Properties predicted by machine learning (not first-principles results).

ScSn2 on AlGaN2(10-10) by ML-r²SCAN with HSE06 band edges (remark: this method failed a lab check) => Φ$_{Bn}$ 1.46 eV
Y$_{3}$Au$_{2}$–aluminum nitride (10$\bar{1}$0) interface by ML-r²SCAN with HSE06 band edges (remark: this method failed a lab check) => Φ$_{Bn}$ 2.57 eV
lanthanum monotelluride–β-Ga$_{2}$O$_{3}$(001) interface by ML-r²SCAN with HSE06 band edges (remark: this method failed a lab check) => Φ$_{Bn}$ -0.07 eV
MgPd–zinc oxide (10$\bar{1}$0) interface by ML-r²SCAN with HSE06 band edges (remark: this method failed a lab check) => Φ$_{Bn}$ -0.11 eV
Ti$_{3}$Pd$_{5}$–F-terminated diamond(110) interface by ML-r²SCAN with HSE06 band edges (remark: this method failed a lab check) => Φ$_{Bn}$ 0.77 eV
dizirconium silicide–InGaAs$_{2}$(001) interface by ML-r²SCAN with HSE06 band edges (remark: this method failed a lab check) => Φ$_{Bn}$ -0.10 eV
nitinol–silicon(110) interface by ML-r²SCAN with HSE06 band edges (remark: this method failed a lab check) => Φ$_{Bn}$ 0.37 eV
PdSn$_{3}$–aluminum nitride (10$\bar{1}$0) interface by ML-r²SCAN with HSE06 band edges (remark: this method failed a lab check) => Φ$_{Bn}$ 2.71 eV
RhIn–AlGaN$_{2}$(0001) interface by ML-r²SCAN with HSE06 band edges (remark: this method failed a lab check) => Φ$_{Bn}$ 1.55 eV
pentaniobium trisilicide–germanium(110) interface by ML-r²SCAN with HSE06 band edges (remark: this method failed a lab check) => Φ$_{Bn}$ 0.51 eV
copper(II) sulfide–aluminum arsenide (110) interface by ML-r²SCAN with HSE06 band edges (remark: this method failed a lab check) => Φ$_{Bn}$ 1.03 eV
NbN on Ge(001) by ML-r²SCAN with HSE06 band edges (remark: this method failed a lab check) => Φ$_{Bn}$ 0.72 eV